| Formula | Space group | Theory | Energy at which direct absorption first reaches 1 per micrometre [eV] |
|---|---|---|---|
| hexagonal KCoCl₃ | P6₃/mmc, no. 194 | ML-r²SCAN+U+rVV10 shifted to the HSE06 gap | 4.44 |